ML estimates for possibly hypothetical materials.

Formula	Symmetry	Case	Functional	Remark	(-/0) CTL above the VBM [eV]
RhAs2	P21/c, #14	Ge atom occupying an As lattice site	ML-DD-RSH-CAM	further charges may be stable	0.0
LaSbSiO6	P6322, #182	Si vacancy	ML-r2SCAN with HSE06 band edges	further charges may be stable	2.2
Na2PdSe2	Cmc21	P on Se's site	ML-DD-RSH-CAM	further charges may be stable	1.4
CdSe	F-43m, #216	As atom occupying a Se lattice site	ML-HSE06	further charges may be stable	0.7
Ti2AgHoO6	Pm, #6	O vacancy	ML-r2SCAN with HSE06 band edges	further charges may be stable; 4f levels left out	3.0
GaAl7N8	Cm	N vacancy	ML-DD-RSH-CAM	further charges may be stable	5.2
Al2Na2Te3S	C2, #5	Cr atom occupying an Al lattice site	ML-HSE06	further charges may be stable	1.4
SnZn2SiP4	I-4, #82	Mg atom occupying a Zn lattice site	ML-DD-RSH-CAM	further charges may be stable	2.2
WZnSrBaO6	I-4, #82	O interstitial	ML-HSE06	further charges may be stable	2.6
Ca2BiF	P21/c	C on Bi's site	ML-r2SCAN+rVV10 with HSE06 band edges	further charges may be stable	0.4
Hf2ZrTi3O12	P1	Mn on Hf's site	ML-HSE06	further charges may be stable	1.8
Ag2InAlTe4	I-4	Sn on In's site	ML-HSE06	further charges may be stable	1.3
MgCu2SiSe2S2	Fmm2, #42	N atom occupying a Se lattice site	ML-DD-RSH-CAM	further charges may be stable	1.2
Sn3Ag2ZnGe4Te10	P21/m, #11	Sb atom occupying a Te lattice site	ML-r2SCAN+rVV10 with HSE06 band edges	further charges may be stable	0.0
Se	P3121, #152	Br substitutional	ML-r2SCAN+rVV10 with HSE06 band edges	further charges may be stable	0.9
TiSr2O4	I4/mmm, #139	In atom occupying a Ti lattice site	ML-r2SCAN with HSE06 band edges	further charges may be stable	0.7
GaAl3N4	Pm	N on Ga's site	ML-HSE06	further charges may be stable	2.6
Si3N4	P63/m	Al on Si's site	ML-r2SCAN	further charges may be stable	0.7
ordered Hf0.5Zr0.5O2	Cmmm, #65	Al atom occupying a Zr lattice site	ML-DD-RSH-CAM	further charges may be stable	1.8
AlCu2BSe4	I-4, #82	Rh atom occupying a Cu lattice site	ML-HSE06	further charges may be stable	1.6
C7H6BFO2	P-1, #2	F interstitial	ML-HSE06	further charges may be stable	1.8
ordered Mg0.5Cd0.5Te	R3m, #160	N atom occupying a Te lattice site	ML-r2SCAN+rVV10 with HSE06 band edges	further charges may be stable	0.2
ZnSiAsP	I212121, #24	Li atom occupying a Zn lattice site	ML-r2SCAN with HSE06 band edges	further charges may be stable	0.0
Ag2ZrSe2O6F2	Cmce, #64	C atom occupying an O lattice site	ML-HSE06	further charges may be stable	2.0